monoclinic calcium lutetium vanadium oxide (CaLuV2O6) (P21, #4)
functional: ML-r²SCAN+U
mean linear thermal expansion at 300 K: 8.2 ppm/K

Ga0.8125In0.1875As/AlSb0.25As0.75 heterojunction on a (001) InP substrate
functional: ML-HSE06 with spin–orbit coupling
remark: this method failed a lab check
hole barrier from the first layer into the second: 0.29 eV

ScGa on GaAs (110)
functional: ML-r²SCAN with HSE06 band edges
remark: this method failed a lab check
electron barrier: 0.40 eV

hexagonal lanthanum (P63/mmc, #194), isolated Cr impurity
functional: ML-r2SCAN
heat of solution from its element: 0.95 eV

In3Zn3Sb4 (I-43d), interstitial H
functional: ML-r²SCAN with HSE06 band edges
remark: further charges may be stable
transition level above valence band (+1/0): 0.46 eV

SrCr deposited on a-Al2O3
functional: ML-r2SCAN
remark: a learned potential made the glass
unrelaxed work of separation: 2.39 J/m²

HfSb on amorphous HfSiO4
functional: ML-r2SCAN
remark: a learned potential made the glass
unrelaxed work of separation: 0.74 J/m²

tetragonal praseodymium palladium phosphide (Pr2Pd3P4) (P-4m2, #115)
functional: ML-r2SCAN
plasma frequency: 3.54 eV

Cu with Rh in solid solution (900 K)
functional: ML-r2SCAN
free energy of segregation to grain boundaries: -0.13 eV

monoclinic LaAgGeTe3 (P21/m, #11)
functional: ML-r2SCAN
hole mass: 0.65 m_e

CaSi on In2AsP (001)
functional: ML-r2SCAN
interface energy: -0.57 J/m²

triclinic radium osmium platinum oxide (Ra4OsPt7O20) (P1, #1), (1-10)-oriented surface
functional: ML-r2SCAN
ionization energy: 4.06 eV

Co5AlS6 (P1), (010) surface
functional: ML-RPBE
adsorption energy of H by RPBE: 0.14 eV

monoclinic CaS4O13 (C2/c, #15)
functional: ML-r2SCAN
hole mass: 16.6 m_e

orthorhombic YLiTeSe (Cmm2, #35), absolute temperature 300 K
functional: ML-r²SCAN+rVV10
isotopically pure lattice thermal conductivity: 4.4 W/(m K)

orthorhombic barium promethium gallium oxide (BaPm2Ga2O7) (P212121, #19), (110)-oriented surface
functional: ML-r2SCAN
adsorption energy of H by r2SCAN: -0.05 eV